Approximate values from a learned model for known or invented materials

| Formula | Space group | Theory | λ at the reflectance dip [nm] |
|---|---|---|---|
| tungsten indium carbide (W6In2C) | P-62m | ML-DFT (r2SCAN) | 501 |